Surrogate-model predictions

Q: What does ML-HSE06 give for Zr in place of one Al atom paired with a Cu interstitial in alpha-Al2O3 (remark: shallow levels aren't counted)?
A: The transition level below conduction band (-1/-2) is 0.36 eV.